Cd$_{0.94}$Be$_{0.06}$Se has an ML-estimated transverse sound velocity of 1698 m/s. Ho$_4$S$_3$ (No. 58) has an ML-estimated transverse sound velocity of 2641 m/s.